Surrogate-model predictions

| Compound | Theory | Remark | Work of separation [J/m²] |
|---|---|---|---|
| Ba4As2O(110) on a K2Se(111) substrate | surrogate r²SCAN+rVV10 | - | 0.5 |
| Pm-3n V3Si(100) on Cmcm SnSe(010) | surrogate r²SCAN+rVV10 | this method failed a lab check: work of separation | 2.1 |
| P63/mmc Hf3Al3C5(0001) on Pm-3m SrMg(111) | surrogate r²SCAN+rVV10 | - | 2.1 |
| Ti6Ge5(010) on an orthorhombic BiVO4(010) substrate | surrogate r²SCAN+rVV10 | this method failed a lab check: work of separation | 1.5 |
| Cu2CdSnTe4(001) on a Sr2TiO4(001) substrate | surrogate r²SCAN+rVV10 | - | 0.5 |
| Cu(111) on a Sm2O2Te(103) substrate | surrogate r²SCAN+rVV10 | this method failed a lab check: work of separation | 1.2 |
| NbSb2(20-1) on an Ag2BaSnSe4(001) substrate | surrogate r²SCAN+rVV10 | this method failed a lab check: work of separation | 0.5 |
| SiO2(001) (I-42d) on a monoclinic BiVO4(010) substrate | surrogate r²SCAN+rVV10 | - | 2.1 |